Estimates for ideal, clean interfaces

Th (110) on a CaPtO3 (110) substrate / ML-estimated r2SCAN+rVV10 (remark: this method failed a lab check: work of separation) / work of separation: 6.88 J/m²
Mo3Ga (110) on a TaGe2 (10-10) substrate / ML-estimated r2SCAN+rVV10 / work of separation: 4.87 J/m²
Ti3InN (100) on a MnPd (001) substrate / ML-estimated r2SCAN+rVV10 / work of separation: 4.39 J/m²
4H-type SiC (11−20) with an Ir (001) overlayer / ML-estimated r2SCAN+rVV10 (remark: this method failed its lab check) / work of separation: 4.17 J/m²
PtSb (10-10) on a ScVO4 (101) substrate / ML-estimated r2SCAN+rVV10 (remark: this method failed a lab check: work of separation) / work of separation: 0.47 J/m²
Pd13Te3 (100) on a LaSF (001) substrate / ML-estimated r2SCAN+rVV10 (remark: this method failed a lab check: work of separation) / work of separation: 1.55 J/m²
HfTe5 (010) on a Ru (0001) substrate / ML-estimated r2SCAN+rVV10 / work of separation: 1.45 J/m²
rutile-type TiO2 (100) with a Fe (110) overlayer / ML-estimated r2SCAN+rVV10 (remark: this method failed a lab check: a work of adhesion's change between two substrates) / work of separation: 1.59 J/m²
WN (10-12) on a Ti4O5 (100) substrate / ML-estimated r2SCAN+rVV10 / work of separation: 3.74 J/m²
WC (10-10) on a NiB (111) substrate / ML-estimated r2SCAN+rVV10 / work of separation: 3.42 J/m²
CoGe2 (111) on a Rh (100) substrate / ML-estimated r2SCAN+rVV10 / work of separation: 4.48 J/m²
Si-terminated Mo5Si3 (110) with a Pt (001) overlayer / ML-estimated r2SCAN+rVV10 (remark: this method has passed no lab check, and failed one on pairs that react) / work of separation: 4.42 J/m²